Machine-learning estimates for possibly hypothetical materials:

crystal & space group & method & bulk modulus B$_{0}$ [GPa] \\
\hline
CaTiC4 & Cmmm & ML-r²SCAN & 129 \\
metavariscite AlPO$_{4}$·2H$_{2}$O & - & ML-r²SCAN & 68 \\